Surrogate-model predictions

| Formula | Method | Remark | Work of separation [J/m²] |
|---|---|---|---|
| Pm-3n W(100) on I4/m Nb5Se4(100) | surrogate r²SCAN+rVV10 | - | 2.15 |
| Pbam Ru5Si3(010) on Pnma GdScO3(100) | surrogate r²SCAN+rVV10 | this method failed a lab check: work of separation | 2.25 |